Rough figures, taken from calculations and perturbed at random

| Formula | Space group | System | Functional | Remark | Result |
|---|---|---|---|---|---|
| α-Al2O3 | R-3c | complex of one F atom in place of a host O atom and substitutional Y on the Al site at nearest-neighbour separation | approximate HSE06 | - | +1/-1 thermodynamic level (from VBM) 6.64 eV |
| polar orthorhombic HfO2 | - | C_O-Ta_Hf pair | approximate HSE06 | some electrons of C_O–Ta_Hf(-5) may be the host's own; C_O–Ta_Hf(-5) may not be converged | transition level above valence band (-3/-5) 5.69 eV |
| wurtzite GaN | - | P on N's site next to a vacancy of N | approximate HSE06 | - | E(+1/0) − E_VBM 2.74 eV |
| fluorite CaF2 | - | Na_Ca-Na_Ca complex | approximate HSE06 | - | ε(+1/0) above the valence band maximum 0.31 eV |